Neural-network predictions for materials that may not exist (not simulated directly)

When Zr2Pd on a ZnTe(110) substrate is calculated with ML-r2SCAN meta-GGA, the interfacial energy is 0.24 J m-2. We ran ML-r2SCAN+rVV10 with HSE06 band edges on rhombohedral MgPSe3(0001) on top of cubic AlAs(110) and found that its VBM of MgPSe3 relative to AlAs is -1.02 eV. We ran ML-HSE06 hybrid DFT on oxygen substituting for nitrogen in GaAl2N3 in Cc, No. 9 (remark: further charges may be stable) and found that its E(0/-) - E_VBM is 4.37 eV. We ran ML-r2SCAN meta-GGA on Hf2Al3La5N10 in P3m1 and found that its formation energy per atom is -1.59 eV/atom.